Machine-learning estimates, not calculations

With ML-predicted r2SCAN+rVV10, we obtain for monoclinic ZnSiO3(100) covered by monoclinic NbSb2(10-1) (remark: this method failed a lab check: work of separation) a work of separation per unit area of 0.59 J/m^2.
With ML-predicted r2SCAN+rVV10, we obtain for cubic FeNi3(110) covered by orthorhombic CaTi2O4(021) a work of separation per unit area of 3.6 J/m^2.
Calculations on tetragonal Ag2BaGeS4(110) covered by orthorhombic TaB(010) with ML-predicted r2SCAN+rVV10 (remark: this method failed a lab check: work of separation) yield a work of separation per unit area of 2.36 J/m^2.
Calculations on monoclinic TaSb2(20-1) covered by cubic Ni(111) with ML-predicted r2SCAN+rVV10 yield a work of separation per unit area of 2.59 J/m^2.
Calculations on Fm-3m PbTe(110) on I41/amd Mg2NF(101) with ML-predicted r2SCAN+rVV10 yield a work of separation per unit area of 0.57 J/m^2.
Calculations on hexagonal MoS2(0001) covered by tetragonal OsAl2(101) with ML-predicted r2SCAN+rVV10 yield a work of separation per unit area of 0.88 J/m^2.
With ML-predicted r2SCAN+rVV10, we obtain for I4/mmm Cs2HgO2(110) on P4mm BaTiO3(110) a work of separation per unit area of 0.68 J/m^2.
With ML-predicted r2SCAN+rVV10, we obtain for cubic Sr3SnO(100) covered by cubic Ir(110) a work of separation per unit area of 2.98 J/m^2.
With ML-predicted r2SCAN+rVV10, we obtain for a film of Ir(001) on CoSi(001) (remark: this method has passed no lab check, and failed one on pairs that react) an interface separation energy of 4.66 J/m^2.
With ML-predicted r2SCAN+rVV10, we obtain for a film of Ba(110) on LaAlO3(10−10) (remark: this method failed a lab check: a work of adhesion's change between two substrates) an interface separation energy of 0.93 J/m^2.
With ML-predicted r2SCAN+rVV10, we obtain for hexagonal Ti(10-10) covered by monoclinic NbAs2(001) a work of separation per unit area of 4.47 J/m^2.
With ML-predicted r2SCAN+rVV10, we obtain for cubic CaO(100) covered by rhombohedral KLaO2(10-14) a work of separation per unit area of 0.54 J/m^2.
Calculations on tetragonal InGaP2(112) [zincblende (110)] covered by cubic LaPt2(110) with ML-predicted r2SCAN+rVV10 (remark: this method failed a lab check: work of separation) yield a work of separation per unit area of 2.2 J/m^2.
Calculations on P6/mmm HfB2(11-20) on Fm-3m Pt(100) with ML-predicted r2SCAN+rVV10 yield a work of separation per unit area of 5.65 J/m^2.
With ML-predicted r2SCAN+rVV10, we obtain for a film of Sr(111) on O-ended PtCoO2(0001) (remark: this method has passed no lab check, and failed one on pairs that react) an interface separation energy of 4.58 J/m^2.
Calculations on cubic ZnTe(111)B covered by rhombohedral KLaS2(0001) with ML-predicted r2SCAN+rVV10 yield a work of separation per unit area of 0.55 J/m^2.
Calculations on tetragonal MgH2(100) covered by hexagonal LaGa2(0001) with ML-predicted r2SCAN+rVV10 (remark: this method failed a lab check: work of separation) yield a work of separation per unit area of 1.04 J/m^2.
Calculations on monoclinic Ni3Sn4(20-1) covered by hexagonal YGa2(11-20) with ML-predicted r2SCAN+rVV10 yield a work of separation per unit area of 2.21 J/m^2.
Calculations on cubic NdPt2(100) covered by hexagonal Mg(0001) with ML-predicted r2SCAN+rVV10 yield a work of separation per unit area of 2.44 J/m^2.
With ML-predicted r2SCAN+rVV10, we obtain for orthorhombic LaInO3(110) covered by trigonal Sc2C(0001) (remark: this method failed a lab check: work of separation) a work of separation per unit area of 3.49 J/m^2.
Calculations on tetragonal SnF4(001) covered by cubic VN(100) with ML-predicted r2SCAN+rVV10 (remark: this method failed a lab check: work of separation) yield a work of separation per unit area of 0.89 J/m^2.
Calculations on hexagonal SrIn2P2(0001) covered by cubic RbI(110) with ML-predicted r2SCAN+rVV10 yield a work of separation per unit area of 0.5 J/m^2.
With ML-predicted r2SCAN+rVV10, we obtain for TiSi2(010) [Cmcm] covered by hexagonal Mg(10-11) a work of separation per unit area of 1.97 J/m^2.
With ML-predicted r2SCAN+rVV10, we obtain for P-6m2 WC(10-10) on R-3m TlBiS2(01-12) (remark: this method failed a lab check: work of separation) a work of separation per unit area of 1.07 J/m^2.